| compound | method | remark | unrelaxed W_ad [J/m2] |
|---|---|---|---|
| crystalline Tc3MoC4 on top of amorphous Al2O3 | ML-r2SCAN | a learned potential made the glass | 1.07 |
| Ni3Ir on amorphous SiO2 | ML-r2SCAN | a learned potential made the glass | 0.81 |
| Sb on top of amorphous HfSiO4 | ML-r2SCAN | a learned potential made the glass | 0.16 |
| Fe3Ti on top of amorphous Al2O3, interfacial oxygen 2 nm⁻² | ML-r2SCAN | a learned potential made the glass | 2.81 |
| VPt on amorphous Al2O3 with 7 O/nm² between them | ML-r2SCAN | a learned potential made the glass | 2.29 |
| largely disordered Zr3Os on amorphous SiO2 | ML-r2SCAN | a learned potential made the glass | 3.27 |
| CaHf on top of amorphous SiO2 | ML-r2SCAN | a learned potential made the glass | 2.84 |
| Cr3Sb on top of amorphous HfO2 | ML-r2SCAN | a learned potential made the glass | 0.82 |
| crystalline Ir3Zr on amorphous HfO2 with 4.5 O/nm² between them | ML-r2SCAN | a learned potential made the glass | 3.65 |
| largely disordered MgRu on top of amorphous HfSiO4, interfacial oxygen 2 nm⁻² | ML-r2SCAN | a learned potential made the glass | 2.89 |
| Re3Ta on top of amorphous ZrO2, interfacial oxygen 4.5 nm⁻² | ML-r2SCAN | a learned potential made the glass | 3.39 |
| largely disordered AgNb on top of amorphous ZrO2 | ML-r2SCAN | a learned potential made the glass | 2.09 |
| Ta3Rh on amorphous HfO2 | ML-r2SCAN | a learned potential made the glass | 3.20 |
| largely disordered AuMg on top of amorphous Al2O3, interfacial oxygen 7 nm⁻² | ML-r2SCAN | a learned potential made the glass | 3.61 |
| Co3Mo on top of amorphous HfO2 | ML-r2SCAN | a learned potential made the glass | 2.27 |
| FeRu on top of amorphous ZrO2 | ML-r2SCAN | a learned potential made the glass | 2.12 |
| Zr3Ni on top of amorphous Al2O3 | ML-r2SCAN | a learned potential made the glass | 3.48 |
| CrCu on top of amorphous SiO2 | ML-r2SCAN | a learned potential made the glass | 0.56 |
| Zr3W on top of amorphous Al2O3, interfacial oxygen 4.5 nm⁻² | ML-r2SCAN | a learned potential made the glass | 2.89 |
| Sr3Sb on top of amorphous HfO2 | ML-r2SCAN | a learned potential made the glass | 2.55 |
| CuSc on top of amorphous HfO2, interfacial oxygen 4.5 nm⁻² | ML-r2SCAN | a learned potential made the glass | 3.95 |
| PtTi on top of amorphous SiO2 | ML-r2SCAN | a learned potential made the glass | 1.97 |
| largely disordered HfSc on top of amorphous HfO2 | ML-r2SCAN | a learned potential made the glass | 4.42 |
| Ti3Pt on top of amorphous Al2O3, interfacial oxygen 4.5 nm⁻² | ML-r2SCAN | a learned potential made the glass | 3.01 |